# Surrogate-model predictions for real and hypothetical materials (not first-principles results)

* Ta2SnO6 (Cm), W substitutional on Ta (WTa): ML-hybrid DFT (HSE06) (remark: further charges may be stable) charge-state transition level (+1/0) referenced to the VBM 2.1 eV
* Sc2O3 (Ia-3), native O interstitial (O_i): ML-DD-RSH-CAM (remark: further charges may be stable) charge-state transition level (+1/0) referenced to the VBM 1.8 eV
* MgAs4 (P41212), Si on As's site: ML-r²SCAN with HSE06 band edges (remark: further charges may be stable) charge-state transition level (+1/0) referenced to the VBM 0.2 eV
* Ca2Sr3Ge2N6 (C2/c), O substitutional on N (ON): ML-DD-RSH-CAM (remark: further charges may be stable) charge-state transition level (+1/0) referenced to the VBM 3.0 eV